ML-r2SCAN predicts that MgZr2Ta15N10 in P21/c has a mean linear thermal expansion at 300 K of 5.6 ppm/K.
ML-r2SCAN predicts that RbKAu4 in F-43m has a mean linear thermal expansion at 300 K of 23.6 ppm/K.
ML-r2SCAN predicts that Y13La2Sr6As6N15 in P21/c has a mean linear thermal expansion at 300 K of 8.8 ppm/K.
ML-r2SCAN, quasi-harmonic to first order predicts that In2LiSi in P21/m has a mean linear thermal expansion at 300 K by r2SCAN of 21.2 10⁻⁶/K.